Rough figures, taken from calculations and perturbed at random

Compound  Space group  System  Method  Result
4H-SiC  -  vacancy of C next to interstitial H  approximate HSE06  fixed-charge binding energy (q = +1) 2.62 eV
α-Al2O3  -  complex of C on the O site and a N atom occupying an O site  approximate HSE06  binding energy at E_F = mid-gap 0.55 eV
polar orthorhombic HfO2  -  Ti at a site normally held by Hf and the F-on-O substitution on neighbouring sites  approximate HSE06  transition level for +1/0 relative to the VBM 3.47 eV
β-Ga2O3  C2/m  Hf on Ga's site next to interstitial O  approximate HSE06  binding energy for E_F pinned at mid-gap 0.54 eV
zinc-blende GaAs  -  Cu_Ga-Zn_Ga complex  approximate HSE06  binding energy of the complex formed via Cu_Ga(0) + Zn_Ga(-1) + h⁺ → Cu_Ga–Zn_Ga(0) 0.05 eV
MgO  Fm-3m  substitutional boron on the magnesium sublattice next to a hydrogen atom at an interstitial site  approximate HSE06  charge-conserving binding energy for B_Mg(+1) + H_i(+1) → B_Mg–H_i(+2) 1.47 eV
alpha-GaN  -  Al replacing a Ga atom paired with substitutional P on the N sublattice  approximate HSE06  binding energy evaluated at mid-gap 0.05 eV